Approximate values: calculated results with some random noise added.

Evaluating the E_seg (relative to bulk Si0.5Ge0.5) for an interstitial oxygen impurity at the film-substrate interface of Si0.5Ge0.5 on Si(001) (0.84×10¹⁴ per cm²) (remark: the alloy is an ordered stand-in) with approximate r²SCAN gives 0.09 eV.
The predicted E_seg (relative to bulk GaAs) for Ga- or In-site Zn at the In0.25Ga0.75As-on-GaAs(001) interface (1.56×10¹⁴ per cm²), using approximate r²SCAN, is -0.11 eV.
For the E_seg (relative to bulk GaAs) of Al- or Ga-site Si at the Al0.5Ga0.5As-on-GaAs(001) interface (0.78×10¹⁴ per cm²), approximate r²SCAN yields about 0.1 eV.
The E_seg (relative to bulk InP) that approximate r²SCAN assigns to Al- or In-site Zn at the In0.5Al0.5As-on-InP(001) interface (0.72×10¹⁴ per cm²) is about -0.01 eV.
Applied to F as an interstitial at the interface of In0.5Al0.5As on In0.5Ga0.5As(001) (0.72×10¹⁴ per cm²), approximate r²SCAN gives the E_seg (relative to bulk In0.5Al0.5As) as 0.0 eV.
